Machine-learning estimates, not calculations

Compound; System; Theory; Result
corundum (Al2O3); vacancy–K complex (V_O–K_i); ML-predicted HSE06 hybrid DFT; binding energy (positive = bound) for Fermi level at the valence band maximum -0.25 eV
hafnon (HfO4Si); vacancy–C complex (V_Si–C_i); ML-estimated HSE06 hybrid DFT; binding energy (positive = bound) for Fermi level at the conduction band minimum -3.31 eV
α-quartz O2Si; F–Sr complex (F_O–Sr_Si); ML-estimated HSE06 hybrid DFT; binding energy (positive = bound) for F_O[+1] + Sr_Si[0] -> (F_O-Sr_Si)[+1] 2.49 eV
2H-MoS2; Be–O complex (Be_Mo–O_S); ML-estimated HSE06 hybrid DFT; binding energy (positive = bound) for Be_Mo[-2] + O_S[0] -> (Be_Mo-O_S)[-2] 0.25 eV